Properties predicted by machine learning for possibly hypothetical materials

- junction between NaTaₓSb₁₋ₓO₃ (x = 0.25) and BiAlO₃, strained to SmScO₃ (001): an ML model of a dielectric-dependent hybrid + SOC (remark: this method failed a lab check) hole barrier from the first layer into the second -1.03 eV
- LaY₃Ti₂Ta₂N₁₀ in #38: ML-TASK predicted band gap 0.77 eV
- SrPt₂As₂ in #139: ML-r2SCAN meta-GGA plasma frequency 4.84 eV
- (Gd,Be)Ox-inserted amorphous SiO₂/HfO₂ (inserted cations: 75% Gd, 25% Be): ML-r2SCAN meta-GGA (remark: a learned potential made the glass; this method failed a lab check; the HfO2 is largely crystalline) threshold shift -0.352 V
- amorphous lanthanum silicon oxide (Si/(La+Si) = 0.46): ML-r2SCAN+rVV10 (remark: a learned potential made the glass) Young's modulus 77 GPa
- MgIn₂GeO₆ in #146, (0001)-oriented surface, from the bulk band edges: ML-r2SCAN+U ionization potential 6.26 eV
- Cs₂Ag₂ZrS₄ in #21, V_Ag (q = 0) center, Ag-rich: ML-r2SCAN+rVV10 formation energy 1.33 eV
- Al₀.₆₈Si₀.₂₄Sc₀.₀₄Ti₀.₀₄O₀.₈₂N₀.₅₄₇ glass: an ML model of a learned potential density 3.00 g/cm³
- (Ta,Al)Ox-inserted amorphous SiO₂/HfO₂ (inserted cations: 75% Ta, 25% Al): ML-r2SCAN meta-GGA (remark: a learned potential made the glass; this method failed a lab check; the HfO2 is largely crystalline) threshold shift -0.032 V
- amorphous Si61La27Al12 oxide: ML-r2SCAN meta-GGA (remark: a learned potential made the glass) formation energy -3.18 eV/atom
- junction between In₀.₅Al₀.₁₈₇₅Ga₀.₃₁₂₅As and Al₀.₀₆₂₅Ga₀.₉₃₇₅As₀.₃₇₅Sb₀.₆₂₅, strained to InP (001): ML-HSE06 + SOC (remark: this method failed a lab check) electron barrier from the first layer into the second 0.41 eV
- MgLa₄Pt₄ in #87, (310)-oriented surface: ML-r2SCAN meta-GGA surface energy 0.80 J/m2
- KHfF₅ in #64, Fᵢ center: ML-r2SCAN with HSE06 band edges (remark: further charges may be stable) transition level above valence band (0/-1) 2.61 eV
- film of Ac (111) on MgAu (110): ML-r2SCAN+rVV10 (remark: this method failed a lab check) work of separation 1.93 J/m²
- (TiO₂)₀.₈₇₆(Nb₂O₅)₀.₁₂₄ glass: ML-r2SCAN with HSE06's shift (remark: a learned potential made the glass; this method failed a lab check) predicted Tauc gap 4.03 eV
- Ge₃₉Te₃₈Se₂₃ glass: ML-r2SCAN+rVV10 (remark: a learned potential made the glass) formation energy -0.03 eV/atom
- Ga₄Al₃Ge₁₄P₇ in #8: ML-r2SCAN meta-GGA electronic permittivity 12.5
- Ge₄₂Si₈Te₆Se₄₄ glass: an ML model of a learned potential density 4.47 g/cm³
- film of SrF₂ (111) on CdGeAs₂ (100): ML-r2SCAN+rVV10 (remark: this method failed a lab check) work of separation 0.33 J/m²
- junction between In₀.₅₆₂₅Ga₀.₄₃₇₅As₀.₀₆₂₅Sb₀.₉₃₇₅ and GaSb, strained to In₀.₃₇₅Al₀.₆₂₅Sb (110): ML-HSE06 + SOC (remark: this method failed a lab check) electron barrier from the first layer into the second 0.01 eV
- amorphous Ge64Al36 oxide: ML-r2SCAN with HSE06's shift (remark: a learned potential made the glass; this method failed a lab check) predicted Tauc gap 4.50 eV
- C4H10Cl4MoO2 in Cc: ML-HSE06 hybrid DFT predicted band gap 1.87 eV
- NaSrNb₆F₁₈ in #155: ML-r2SCAN meta-GGA electron effective mass 30 m_e
- Sr₅Se₇ in #2: ML-r2SCAN+rVV10 shear modulus 19.4 GPa
- LuYO₂(O₂) in #8, C_O center: ML-r2SCAN with HSE06 band edges (remark: further charges may be stable) transition level above valence band (+1/0) 2.64 eV
- NaH4I in Immm: ML-r2SCAN+rVV10 hole mass 1.71 m_e
- K₃Sr₂SbO₆ in #12: ML-r2SCAN meta-GGA electronic permittivity by r2SCAN 3.14
- largely disordered Ta3Zr on amorphous HfO2: ML-r2SCAN meta-GGA (remark: a learned potential made the glass; this method failed a lab check) effective work function 3.66 eV
- Y₄MgZnO in #99, (100)-oriented surface: ML-r2SCAN meta-GGA work function 3.11 eV
- Te₂O₅ (10-1)/RbYS₂ (10-11) heterojunction: ML-r2SCAN+rVV10 with HSE06 band edges valence offset (film less substrate) -1.79 eV
- Sr₂Ru₂O₇ in #227, V_Ru (q = 0) center, Ru-rich: ML-r2SCAN meta-GGA formation energy 6.81 eV
- Al₀.₅₈La₀.₄₂O₀.₄₃₅N₀.₇₁ glass: ML-r2SCAN meta-GGA (remark: a learned potential made the glass) static dielectric constant 19.2